{"formula": "intermetallic Pt2CoAl", "sg": "I4/mmm, tetragonal", "xc": "ML-r²SCAN", "density [g/cm³]": 14}
{"formula": "Ag5Si2Te7", "sg": "Cc, monoclinic", "xc": "ML-r²SCAN", "elastic constant (C33) [GPa]": 56}
{"formula": "dihafnium silicide", "sg": "Fddd, orthorhombic", "xc": "ML-r²SCAN", "Debye temperature [K]": 380}
{"formula": "copper nickel silicide Cu2NiSi", "sg": "P4_1, tetragonal", "xc": "ML-r²SCAN", "lowest plasma frequency [eV]": 3.0}
{"formula": "GaAs/Si on Al0.5Ga0.5P(001)", "xc": "ML-HSE06 + spin-orbit coupling", "estimated second layer's gap [eV]": 1.2}
{"formula": "langbeinite-type Cs2Mg2Mo3O12", "xc": "ML-r²SCAN shifted to the HSE06 gap", "refractive index at 589 nm": 1.9}
{"formula": "intermetallic SrCaZn3", "sg": "P-3m1, trigonal", "xc": "ML-r²SCAN+rVV10", "mean sound speed [km/s]": 1.9}
{"formula": "LiCaN", "sg": "Pnma", "xc": "ML-r²SCAN", "hole polaron mass [m_e]": 5}